Surrogate-model predictions for real and hypothetical materials (not first-principles results)

* Ba2ZnN2 (I4/mmm, no. 139), La_Ba defect, Δμ at the growth limit of lowest defect ΔH_f: ML-r²SCAN with HSE06 band edges (remark: further charges may be stable) formation energy at the VBM for charge state +1 -1.04 eV
* Ge3Ir2S3 (R-3, no. 148), Br_S defect, Δμ at the growth limit of lowest defect ΔH_f: ML-r²SCAN with HSE06 band edges (remark: further charges may be stable) formation energy at the VBM for charge state +1 1.21 eV
* GaS (R3m), I on S's site, in the growth that favours it most: ML-r²SCAN+rVV10 with HSE06 band edges (remark: further charges may be stable) formation energy at the VBM for charge state +1 0.32 eV
* SrGaAlS4 (P4/nbm, no. 125), H_i defect, Δμ at the growth limit of lowest defect ΔH_f: ML-r²SCAN with HSE06 band edges (remark: further charges may be stable) formation energy at the VBM for charge state +1 -0.30 eV
* AlF3 (R-3c, no. 167), Si_Al defect, Δμ at the growth limit of lowest defect ΔH_f: ML-r²SCAN with HSE06 band edges (remark: further charges may be stable) formation energy at the VBM for charge state +1 -5.02 eV
* CaTaF7 (P21/m, no. 11), S_F defect, Δμ at the growth limit of lowest defect ΔH_f: ML-r²SCAN with HSE06 band edges (remark: further charges may be stable) formation energy at the VBM for charge state +1 -1.23 eV
* Y2(CN2)3 (C2/m, no. 12), H_i defect, Δμ at the growth limit of lowest defect ΔH_f: ML-r²SCAN with HSE06 band edges (remark: further charges may be stable) formation energy at the VBM for charge state +1 -0.65 eV
* RaTiO3 (R3m, no. 160), Br_O defect, Δμ at the growth limit of lowest defect ΔH_f: ML-r²SCAN with HSE06 band edges (remark: further charges may be stable) formation energy at the VBM for charge state +1 -0.16 eV